Approximate values from a learned model for materials that may not exist (not calculations)

LiFe7Hf15AsO32 in Cm
functional: ML-HSE
estimated band gap: 1.4 eV

As2Ca3HgMgS2 in R-3m
functional: ML-HSE
estimated band gap: 1.4 eV

PrRbSe4Si in P21
functional: an ML model of an optimally tuned hybrid with spin-orbit coupling
remark: 4f levels left out
estimated band gap: 3.7 eV

Ga4Si3O12 in I-42d
functional: ML-HSE
estimated band gap: 5.7 eV

Ag2Br8NaPt in P2/m
functional: ML-HSE
estimated band gap: 0.0 eV

Ag2K2S4Zr in Cc
functional: ML-HSE
estimated band gap: 2.9 eV

Se3V in P21/m
functional: ML-GW (G0W0@HSE06)
estimated band gap: 0.8 eV

AsAuOS in P21
functional: ML-G0W0 with spin-orbit coupling
estimated band gap: 3.4 eV

CsF8LiZn in R3c
functional: ML-HSE
estimated band gap: 2.3 eV

AlCuO7Y3 in P63
functional: ML-HSE
estimated band gap: 3.0 eV

CuO6SnY2 in P21/m
functional: ML-HSE
estimated band gap: 3.3 eV

BaLa4O17Si5 in P21/m
functional: ML-HSE
estimated band gap: 6.7 eV

K2PbCeS4 in P2/m
functional: ML-HSE
estimated band gap: 1.4 eV

KMnS2 in I-4m2
functional: ML-HSE
estimated band gap: 0.0 eV

CN3Ta in R-3c
functional: ML-HSE
estimated band gap: 1.9 eV

Cu3O6SnYZn in C2
functional: ML-HSE
estimated band gap: 2.4 eV

MnMoNa2O6 in I4/m
functional: ML-HSE
estimated band gap: 2.0 eV

Fe3N4V in P-43m
functional: ML-HSE
estimated band gap: 0.0 eV

O13Sr3Ta4 in P21
functional: ML-HSE
estimated band gap: 4.4 eV

C16H15Br3S2 in P-1
functional: ML-HSE
estimated band gap: 3.2 eV

Bi3MgNb2Rh3 in Cc
functional: ML-HSE
estimated band gap: 1.2 eV

CuRbSe in R-3m
functional: ML-HSE
estimated band gap: 1.8 eV

K3NaTe8UZr3 in Cmce
functional: ML-HSE
estimated band gap: 0.1 eV

Ca3Gd2B14O27 in P63
functional: ML-HSE
estimated band gap: 7.1 eV

Nd2SeSr in P4/nmm
functional: ML-HSE
remark: 4f levels left out
estimated band gap: 0.0 eV

Rb4Sc3US8 in R-3m
functional: ML-HSE
estimated band gap: 0.8 eV

Gd(SeO3)F in P21/m
functional: ML-HSE
estimated band gap: 5.6 eV

Ba2NbO6Sc in Fm-3m
functional: ML-DD-RSH-CAM with spin-orbit coupling
estimated band gap: 5.2 eV

I3Tm in Cmcm
functional: ML-HSE
remark: 4f levels left out
estimated band gap: 2.7 eV

HfKNaO5Si in P21
functional: ML-DD-RSH-CAM with spin-orbit coupling
estimated band gap: 8.2 eV

NaO3PbRb in Cmcm
functional: ML-DD-r²SCANH with spin-orbit coupling
estimated band gap: 3.7 eV

S3Sc2 in P21/m
functional: ML-HSE06+D3
estimated band gap: 2.2 eV